Provenance: each value below was estimated by a machine-learned model emulating the named method, and none was calculated or measured. Some random noise has been added.

The short answer is that the ML-r²SCAN+rVV10 relaxed work of separation (impurity left on the energetically preferred surface) for the Ga(010)/Sr-terminated cubic perovskite-type SrVO3(001) interface after the addition of F at 4.1 atoms per nm² (remark: this method has passed no lab check, and failed one on pairs that react) is 0.8 J/m².
Checked the ML-r²SCAN+rVV10 work of separation after relaxation for the Ir(111)/B-type pentoxide-type Ta2O5(111) interface after the addition of Cl at 2.0 atoms per nm² (remark: this method failed a lab check: a work of adhesion's change between two substrates) and got 0.38 J/m².
As for In(101) in contact with caesium chloride-type RuSi(110) across an interface containing B at a dose of 1.1e15 cm^-2 (remark: not checked against measurements), the relaxed separation energy per unit area with ML-DFT (r2SCAN) comes out at 1.1 J/m².
The ML-r²SCAN+rVV10 work of separation after relaxation for Zn(0001) in contact with molybdenum disilicide-type MoSi2(110) across an interface containing 4.2 atoms of B per square nanometre (remark: this method has passed no lab check, and failed one on pairs that react) is 2.2 J/m².
For rutile-type SnO2(110) coated with Rh(001), with 5.8 atoms of Mg per square nanometre at the boundary (remark: not checked against measurements), the relaxed film-substrate work of separation at the ML-DFT (r2SCAN) level of theory is 1.8 J/m².
We report the ML-DFT (r2SCAN) interfacial work of separation (both surfaces relaxed, impurity retained by the one that binds it more strongly) for Ta(110) in contact with ZrO2(001) (tetragonal zirconia type) across an interface containing a sheet density of 7.7e14 Zr atoms per cm² (remark: not checked against measurements) as about 2.3 J/m².
Note that the ML-r²SCAN+rVV10 work of separation for NiAl(110) deposited over 7.3 atoms of Cl per square nanometre on N-terminated TaN(10-12) (tungsten carbide type) (remark: this method has passed no lab check, and failed one on pairs that react) is about 0.62 J/m².
We consider a layer of Pt3Sn(111) on a substrate of O-terminated delafossite-type PdCoO2(0001) with 1/2 ML of F sandwiched between them (remark: not checked against measurements), for which the ML-DFT (r2SCAN) interfacial work of separation is 0.29 J/m².
Note on In(101) on caesium chloride-type RuSi(110) with 4.6 atoms/nm² of Mn between them (remark: this method has passed no lab check, and failed one on pairs that react): relaxed separation energy per unit area with ML-r²SCAN+rVV10 is 2.5 J/m².
We consider a layer of In(101) on a substrate of TaN(110) (rock salt type) with 3.7e14 atoms/cm² of Si sandwiched between them (remark: this method has passed no lab check, and failed one on pairs that react), for which the ML-r²SCAN+rVV10 interfacial work of separation is about 1.7 J/m².
Checked the ML-DFT (r2SCAN) relaxed adhesion energy (work per area to split the interface, minimized over which surface keeps the impurity) for the NiAl(110)/Si-terminated 312 MAX-type Ti3SiC2(0001) interface with an amount of H equivalent to 1/4 ML (remark: not checked against measurements) and got about 1.8 J/m².
Based on ML-r²SCAN+rVV10, the work of separation for In(101) deposited over 8.8 atoms/nm² of H on ZrO2(101) (tetragonal zirconia type) (remark: this method failed a lab check: a work of adhesion's change between two substrates) is estimated at about 0.32 J/m².
Turning to a film of Cr(110) on wurtzite-type ZnO(10-10) with 8.0 Mg atoms per square nanometre at the interface (remark: not checked against measurements), the ML-DFT (r2SCAN) relaxed work of adhesion amounts to 1.84 J/m².
If ML-DFT (r2SCAN) is used for Sn(100) on Si-terminated 312 MAX-type Ti3SiC2(0001) with 1.30 ML of H trapped beneath the film (remark: not checked against measurements), the resulting relaxed work of separation (cost per unit area of detaching the film, with the impurity on the more favourable face) is 0.1 J/m².
We report the ML-DFT (r2SCAN) relaxed work of separation for V(110) deposited over 2.0 atoms/nm² of N on rhombohedral oxyfluoride-type YOF(0001) (remark: not checked against measurements) as about 0.94 J/m².
ML-r²SCAN+rVV10 relaxed separation work for rutile-type SnO2(110) covered first with 5.8e14 Al atoms per square centimetre and then with Ni(111) (remark: this method failed a lab check: a work of adhesion's change between two substrates): 2.4 J/m².
